# Predictions of a model fitted to DFT

When the monolayer GeSe/HfSiS interface is calculated with ML-r2SCAN+rVV10 with HSE06 band edges (remark: this method failed a lab check), the electron barrier is 1.40 eV. We ran ML-DFT (r2SCAN) on ScLi2BaBSe6 (P21/m) and found that its shear modulus is 16.5 GPa. When Sb4Hf3O12 (I-43d) is calculated with ML-DFT (r2SCAN), the bulk modulus is 50.4 GPa. When a Pt3Sn (111)/Ta3N5 (011) stack is calculated with ML-r2SCAN+rVV10 with HSE06 band edges, the electron barrier is 0.43 eV. We ran ML-r2SCAN+U+rVV10 on the (010) surface plane of CuBaO2 (Cmcm) and found that its ionization potential is 2.98 eV. We ran ML-DFT (r2SCAN) on ScCu2Ga on GaSb(110) and found that its interface energy is 0.27 J/m². When the (112) surface plane of Ca3Ba3Si2Se4 (P1) is calculated with ML-DFT (r2SCAN), the surface energy is 0.47 J/m². We ran ML-r2SCAN+rVV10 on a CuAu (101)/Sr-terminated SrZrO3 (101) stack (remark: this method failed a lab check) and found that its work of separation is 0.97 J/m². We ran ML-r2SCAN with HSE06 band edges on C_O in ZrHf3O8 (P1) (in the growth that favours it most) (remark: further charges may be stable) and found that its formation energy with Fermi level in mid gap is 3.71 eV. We ran ML-DFT (r2SCAN) on the MoP/GaSb (001) interface and found that its interface energy is 1.31 J/m². We ran ML-r2SCAN with HSE06's shift on amorphous P13Te67Se20 (remark: a learned potential made the glass; this method failed a lab check) and found that its predicted Tauc gap is 0.59 eV. We ran ML-DFT (r2SCAN) on the SbTa–amorphous SiO2 interface (remark: a learned potential made the glass) and found that its unrelaxed work of separation is 0.08 J/m².